monoclinic Bi4 Sn1 Sr1(100) surface in C2/m, No. 12 was studied in ML-RPBE, where its nitrogen adsorption energy calculated with the RPBE functional equals 1.2 eV. the interface between YB2 and CdSe(10-10) was studied in ML-r²SCAN, where its interfacial energy equals -0.2 J/m². cubic C6 Ni60 Y11(211) surface in Im-3m, No. 229 was studied in ML-r²SCAN, where its surface energy per unit area equals 2.1 J/m². Within ML-r²SCAN+U+rVV10, a pair of Mo_P and P_Mo antisite defects in tetragonal F5 Mo1 P1 in P4/n, No. 85 (charge: 0) is found to have a ΔE for site exchange of a nearby atom pair of 2.5 eV. Within ML-r²SCAN, orthorhombic Ag3 N5 O6 in Cmc2_1, No. 36 is found to have a ΔHf of -0.1 eV/atom. Within ML-HSE, triclinic Ca1 Ge2 O8 Sc2 in P1, No. 1 is found to have a predicted band gap Eg of 5.7 eV. Within ML-r²SCAN, orthorhombic Ga2 Ni1 Sc1 in Cmcm, No. 63 is found to have a ΔHf of -0.7 eV/atom. Within ML-r²SCAN+rVV10, cubic PtSn2(111) deposited on monoclinic NbTe2(20-1) (remark: this method failed a lab check) is found to have a work of separation per unit area of 0.6 J/m². Within an ML model of a dielectric-dependent hybrid + spin-orbit coupling, the Sr0.5Ca0.5TiO3/BaTiO3 heterojunction, strained to K0.5Na0.5TaO3 (001) (remark: this method failed a lab check) is found to have a barrier height for electrons going from Sr0.5Ca0.5TiO3 to BaTiO3 of -0.2 eV. BaSnTi2O6 in Cmcm was studied in ML-r²SCAN, where its optical dielectric constant equals 4.6. a-Si0.48Sr0.44B0.08O0.68N0.56 was studied in ML-r²SCAN+rVV10 (remark: a learned potential made the glass), where its tensile modulus equals 79 GPa. Within an ML model of a dielectric-dependent hybrid + spin-orbit coupling, PbHf0.75Ti0.25O3/K0.5Na0.5NbO3 on SrSnO3(001) (remark: this method failed a lab check) is found to have a barrier height for holes going from PbHf0.75Ti0.25O3 to K0.5Na0.5NbO3 of 0.7 eV.